ML estimates.

compound; symmetry; functional; result
Ru2Rb4OCl10; C2, no. 5; ML-DFT-r2SCAN; electronic dielectric permittivity εel (r2SCAN meta-GGA) 4.21
AgGeSiP3; Cc, no. 9; ML-DFT-r2SCAN; high-frequency relative permittivity 14.2